Surrogate-model predictions for possibly hypothetical materials (not first-principles results).

amorphous Sb84Ti16 oxynitride with 29% N; ML-r2SCAN meta-GGA (remark: a learned potential made the glass); formation energy per atom (ΔEf) -1.41 eV atom⁻¹
CsInCl4 (cesium indium chloride) in #19, (001) slab; ML-r²SCAN+rVV10; ionization energy 7.63 eV
CuHgGaSe3 (copper mercury gallium selenide) in #74; ML-r2SCAN meta-GGA (remark: without LO-TO splitting); highest phonon wavenumber at q = 0 (without LO–TO splitting) 252 cm-1
LiScCl4 (lithium scandium chloride) in #60; ML-r²SCAN+rVV10; estimated band-gap energy 4.00 eV
MgSe0.5625S0.4375/Ge0.25Si0.75 interface on a (110) Ge substrate; ML-HSE06 + SOC (remark: this method failed a lab check); barrier height for holes going from MgS0.4375Se0.5625 to Si0.75Ge0.25 -2.07 eV
LaSc0.25Al0.75O3/Pb0.5Ba0.5TiO3 interface on a (001) PrScO3 substrate; an ML model of a dielectric-dependent hybrid + SOC (remark: this method failed a lab check); barrier height for holes going from LaAl0.75Sc0.25O3 to Ba0.5Pb0.5TiO3 -0.79 eV
C8H7BrN2 in #14; ML-HSE06 hybrid DFT; electronic contribution to the dielectric constant 3.02
chalcopyrite BeSnP2, Al_Sn; ML-HSE06 hybrid DFT (remark: further charges may be stable); (0/-) thermodynamic transition level above the valence band edge 0.03 eV
Cr16W8Se35S5 in P-1; ML-HSE06 hybrid DFT; estimated band-gap energy 0.47 eV
Li2ScSbSe4 in #10; ML-DD-RSH-CAM with spin-orbit coupling; estimated band-gap energy 1.43 eV
crystalline MoV on top of HfO2; ML-r2SCAN meta-GGA (remark: a learned potential made the glass; this method failed a lab check); effective metal work function 3.93 eV
Sr2O(O2) in #13; ML-r²SCAN+rVV10; bulk modulus B 85 GPa
Nd9H11S8 in R-3m, (01-18) surface; ML-r²SCAN+rVV10 (remark: 4f levels left out); ionization energy 5.01 eV
ScTa2S4 in Imm2; ML-r2SCAN meta-GGA; bulk modulus B 107 GPa
NaFeGa4O8 (sodium iron gallium oxide) in #8; ML-r²SCAN+U; effective mass of a hole (m*h) 6.1 m_e
Ti2In6SiO15 in Cm; ML-r2SCAN meta-GGA; average electron effective mass 0.45 m_e